Output of a DFT surrogate for known or invented materials (not simulated directly)

ML-r2SCAN run on Hf₇Al₂B₂Ru₅Au₂ (P3m1, trigonal) finished: G = 89 GPa
ML-HSEsol run on CaZn₂Sn₂Te₅ (P2₁, monoclinic) finished: high-frequency dielectric constant = 11